Surrogate-model predictions

According to surrogate DFT-HSE06, B migration by the interstitial mechanism in HfO2 (space group Pca21) (polar orthorhombic, charge +1) has a migration barrier of 1.12 eV.
At the surrogate DFT-r2SCAN level, diffusion of interstitial Cl in bixbyite Y$_2$O$_3$ (space group Ia$\bar{3}$) (1- charge state) shows a migration barrier of 1.56 eV.
At the ML-predicted DFT-r2SCAN level, diffusion of interstitial Co in zinc-blende ZnTe (space group F$\bar{4}$3m) (2+ charge state) shows a migration barrier of 0.44 eV.
At the ML-predicted DFT-r2SCAN level, Be-vacancy-assisted migration of Be-site Y in wurtzite BeO (space group P6$_3$mc) (1- charge state) shows a migration barrier of 2.45 eV.
At the estimated DFT-r2SCAN level, diffusion of interstitial Ru in bulk 2H-MoS$_2$ (space group P6$_3$/mmc) (2+ charge state) shows a migration barrier of 1.37 eV.
At the ML-estimated DFT-r2SCAN level, C-vacancy-assisted migration of C-site La in 4H-SiC (space group P6$_3$mc) (2- charge state) shows a migration barrier of 4.35 eV.
According to surrogate DFT-r2SCAN, C-vacancy-assisted migration of C-site Zn in diamond-cubic C (space group Fd$\bar{3}$m) (1- charge state) has a migration barrier of 8.1 eV.
At the ML-estimated DFT-r2SCAN level, diffusion of interstitial B in bulk 2H-WSe$_2$ (space group P6$_3$/mmc) (1- charge state) shows a migration barrier of 1.18 eV.
At the ML-estimated DFT-r2SCAN level, diffusion of interstitial Lu in zinc-blende InP (space group F$\bar{4}$3m) (3+ charge state) shows a migration barrier of 1.68 eV.
At the estimated DFT-r2SCAN level, N-vacancy-assisted migration of N-site Cl in wurtzite AlN (space group P6$_3$mc) (3+ charge state) shows a migration barrier of 4.53 eV.
According to ML-estimated DFT-r2SCAN, diffusion of interstitial Sb in diamond-cubic Ge (space group Fd$\bar{3}$m) (1- charge state) has a migration barrier of 0.94 eV.
According to ML-predicted DFT-r2SCAN, diffusion of interstitial Al in zinc-blende ZnS (space group F$\bar{4}$3m) (1+ charge state) has a migration barrier of 1.09 eV.
According to surrogate DFT-HSE06, diffusion of interstitial Mo in tetragonal SnO (space group P4/nmm) (2+ charge state) has a migration barrier of 1.1 eV.
According to ML-DFT-r2SCAN, diffusion of interstitial Ti in rhombohedral YOF (space group R$\bar{3}$m) (2+ charge state) has a migration barrier of 2.02 eV.
According to surrogate DFT-HSE06, Ti-vacancy-assisted migration of Ti-site Zn in rutile TiO$_2$ (space group P4$_2$/mnm) (6- charge state) has a migration barrier of 1.57 eV.
According to surrogate DFT-HSE06, Ca-vacancy-assisted migration of Ca-site Sn in fluorite-type CaF$_2$ (space group Fm$\bar{3}$m) (2- charge state) has a migration barrier of 1.81 eV.
According to estimated DFT-r2SCAN, diffusion of interstitial Sn in zinc-blende GaAs (space group F$\bar{4}$3m) (1+ charge state) has a migration barrier of 1.07 eV.
According to estimated DFT-r2SCAN, diffusion of interstitial Ba in zinc-blende ZnSe (space group F$\bar{4}$3m) (2+ charge state) has a migration barrier of 1.14 eV.
At the ML-predicted DFT-r2SCAN level, Ru migration by the interstitial mechanism in ZrO2 (space group P21/c) (monoclinic, charge +2) shows a migration barrier of 3.4 eV.
According to surrogate DFT-r2SCAN, diffusion of interstitial Co in orthorhombic YF$_3$ (space group Pnma) (1+ charge state) has a migration barrier of 1.03 eV.
At the estimated DFT-HSE06 level, diffusion of interstitial Zn in corundum Al$_2$O$_3$ (space group R$\bar{3}$c) (neutral charge state) shows a migration barrier of 1.45 eV.
According to ML-estimated DFT-HSE06, diffusion of interstitial S in bixbyite Sc$_2$O$_3$ (space group Ia$\bar{3}$) (2+ charge state) has a migration barrier of 1.67 eV.
According to surrogate DFT-r2SCAN, diffusion of interstitial Be in cuprite Cu$_2$O (space group Pn$\bar{3}$m) (2+ charge state) has a migration barrier of 0.63 eV.
According to estimated DFT-r2SCAN, diffusion of interstitial Y in ordered zinc-blende SiGe (space group F$\bar{4}$3m) (3+ charge state) has a migration barrier of 1.65 eV.
At the surrogate DFT-HSE06 level, diffusion of interstitial Se in zircon-type HfSiO$_4$ (space group I4$_1$/amd) (neutral charge state) shows a migration barrier of 0.44 eV.
According to ML-predicted DFT-r2SCAN, Nb-vacancy-assisted migration of Nb-site Ru in bcc Nb (space group Im$\bar{3}$m) has a migration barrier of 1.48 eV.
At the estimated DFT-HSE06 level, diffusion of interstitial Au in rhombohedral LiTaO$_3$ (space group R3c) (1- charge state) shows a migration barrier of 1.25 eV.
According to ML-predicted DFT-HSE06, B-vacancy-assisted migration of B-site Re in zinc-blende BAs (space group F$\bar{4}$3m) (neutral charge state) has a migration barrier of 3.62 eV.
At the estimated DFT-HSE06 level, La-vacancy-assisted migration of La-site Li in hexagonal La$_2$O$_3$ (space group P$\bar{3}$m1) (5- charge state) shows a migration barrier of 1.14 eV.
At the surrogate DFT-r2SCAN level, diffusion of interstitial Hf in zinc-blende GaP (space group F$\bar{4}$3m) (4+ charge state) shows a migration barrier of 2.26 eV.
At the ML-predicted DFT-r2SCAN level, C-vacancy-assisted migration of C-site Cr in rock-salt TiC (space group Fm$\bar{3}$m) shows a migration barrier of 4.79 eV.
At the surrogate DFT-r2SCAN level, diffusion of interstitial Ba in α-quartz GeO$_2$ (space group P3$_1$21) (2+ charge state) shows a migration barrier of 0.44 eV.